# Predictions of a model fitted to DFT for known or invented materials (not first-principles results)

compound	space group	system	functional	remark	result
orthorhombic Ni$_{3}$Ge$_{2}$Pt	Cmce	(Ni_Pt + Pt_Ni) defect complex, charge: 0	ML-r2SCAN	-	energy to exchange two nearby atoms 0.19 eV
(001) triclinic Na$_{2}$SeO$_{4}$ surface	P$\bar{1}$	from the bulk band edges	ML-HSE06	-	ionization potential 7.99 eV
orthorhombic RuO(AlO$_{4}$)	P2$_{1}$2$_{1}$2$_{1}$	-	ML-r²SCAN+U and HSE06	-	electronic permittivity 4.97
amorphous Ge–Ca–Zr–O (19.6 at.% Ge, 9.1 at.% Ca, 7.6 at.% Zr and 63.6 at.% O)	-	-	ML-r²SCAN+rVV10	a learned potential made the glass	formation energy -2.51 eV/atom
monoclinic Sr$_{3}$CuGa$_{3}$	C2/m	-	ML-r2SCAN	-	plasma frequency 2.68 eV
(131) orthorhombic Zr$_{2}$CdRh$_{3}$ surface	Cmmm	-	ML-RPBE	-	adsorption energy of N by RPBE -0.74 eV
rhombohedral ZnSi(BO$_{3}$)$_{2}$	R$\bar{3}$	oxygen self-interstitial	ML-r²SCAN with HSE06 band edges	further charges may be stable	transition level above valence band (+1/0) 0.91 eV
orthorhombic CdMnAl$_{4}$Se$_{8}$	Pbcn	-	ML-r²SCAN+rVV10	-	formation energy -0.95 eV/atom